# Values estimated by a neural network for possibly hypothetical materials (not simulated directly)

When the (011) surface of Sm2Pb(SO4)2(TeO3)2 (P-1) is calculated with ML-DFT-r2SCAN, the surface energy σ is 0.42 J/m2.
We ran ML-DFT-HSE06 on Sr-site Nd in cubic SrSe (#225) (remark: further charges may be stable; 4f levels left out) and found that its charge-state transition level (+/0) referenced to the VBM is 2.99 eV.
When SrMg2Sb2 (0001) (P-3m1) on InP (111)B (F-43m) is calculated with ML-r²SCAN+rVV10 with HSE06 band edges, the valence band lineup (SrMg2Sb2 measured from InP) is 0.28 eV.
We ran ML-DFT-r2SCAN on tetragonal Rh4CuZn3 (#139) and found that its formation energy from the elements is -0.27 eV/atom.